1. Zr3Pd2 in I4/mmm, (103) facet: ML-r2SCAN specific surface energy 1.72 J m⁻²
2. C14H8Cl4K2O5 in C2/c: ML-r²SCAN+rVV10 shear elastic modulus 6.5 GPa
3. Mn2CrPd4C2 in Ibam: ML-r2SCAN estimated band gap 0.00 eV
4. CsLiLa2S4 in Cmcm: ML-r2SCAN effective mass of electrons 0.71 m_0
5. non-crystalline Se0.67Sb0.17Ge0.12As0.04: an ML model of a learned potential density 4.56 g/cc
6. non-crystalline S0.7Si0.19Se0.11: ML-r²SCAN+D3 (remark: a learned potential made the glass) formation energy -0.32 eV/atom
7. Lu3Ni gate on amorphous ZrO2, with 4.5 O/nm² at the interface: ML-r2SCAN (remark: a learned potential made the glass) unrelaxed work of separation 4.74 J m⁻²
8. Sb8As3Te4S in R-3m: ML-r²SCAN+rVV10 estimated band gap 0.00 eV
9. Ba2Nb2O7 in Cmc21, N on O's site, in the growth that favours it most: ML-r²SCAN with HSE06 band edges (remark: further charges may be stable) midgap formation energy 2.27 eV
10. Pd4PtIn5 in P4/mmm, (112) surface: ML-r2SCAN work function 4.51 eV
11. Y3Ag4 in I4/mmm: ML-r²SCAN, from the Fermi surface average plasma frequency ωp 3.48 eV
12. CuScF5 in C2/c: ML-r2SCAN (remark: without LO-TO splitting) highest optical phonon frequency at Γ 599 cm^-1
13. K2Sr2UO6 in C2/m: ML-r2SCAN E_f -2.91 eV/atom
14. NiPdAs4 in P21/c, (10-1) surface: ML-r2SCAN specific surface energy 0.94 J m⁻²
15. CaTaWO6 in P42nm: ML-r²SCAN+U E_f -2.88 eV/atom
16. Ti2MgPtO6 in P21/c: ML-HSE06 electronic contribution to the dielectric constant 5.89
17. Ni3Ir gate on amorphous HfSiO4: ML-r2SCAN (remark: a learned potential made the glass) unrelaxed work of separation 1.13 J m⁻²
18. crystalline RuZrC2 gate on amorphous HfO2: ML-r2SCAN (remark: a learned potential made the glass) unrelaxed work of separation 1.91 J m⁻²
19. BaTe2 (100) [I4/mcm] covered by NbB2 (11-20) [P6/mmm]: ML-r²SCAN+rVV10 with HSE06 band edges (remark: this method failed a lab check) electron injection barrier 0.97 eV
20. BiScO3 (010) [Cc] covered by YPd3 (100) [Pm-3m]: ML-r²SCAN+rVV10 with HSE06 band edges (remark: this method failed a lab check) electron injection barrier 0.62 eV
21. Tl2UPo3O12 in R-3m: ML-r2SCAN E_f -1.39 eV/atom
22. bilayer LaLiP2Se6: ML-r²SCAN+rVV10 (remark: this method failed a lab check) interfacial work of separation 0.242 J m⁻²
23. Ca2PaN3 in Cmcm, (130) facet: ML-r2SCAN specific surface energy 0.88 J m⁻²
24. Ge3Fe8In in P3m1: ML-r2SCAN E_f 0.05 eV/atom
25. Ba3Al2As4 in Pnnm: ML-r²SCAN+rVV10 bulk modulus B 43.2 GPa
26. Sc2Ir3Pb6O15 in P1, (100) surface: ML-r2SCAN specific surface energy 0.76 J m⁻²
27. amorphous Bi70Ge30 oxide: ML-r²SCAN+rVV10 (remark: a learned potential made the glass) density 7.49 g/cc
28. NbHTe2 in R3m: ML-r²SCAN+rVV10 effective mass of electrons 0.54 m_0
29. InGaP2 in R3m, Se on P's site, in the growth that favours it most: ML-r²SCAN with HSE06 band edges (remark: further charges may be stable) midgap formation energy 0.07 eV
30. Ni2SnO4 in Fd-3m, at T = 300 K: ML-r2SCAN kL (no isotope scattering) 26.5 W/mK
31. Ba3BiAs3 in P213: ML-HSEsol estimated band gap 1.40 eV
32. double perovskite Ba2InSbO6, oxygen-site nitrogen (N(O)), in the growth environment that most promotes this defect: ML-r²SCAN with HSE06 band edges (remark: further charges may be stable) midgap formation energy 3.06 eV